Estimated by a model fitted to DFT

A N_i interstitial beside substitutional P on the Hf sublattice in monoclinic HfO2 was studied in ML-HSE06 (remark: shallow levels aren't counted), where its +6/+4 level relative to the VBM equals 0.21 eV.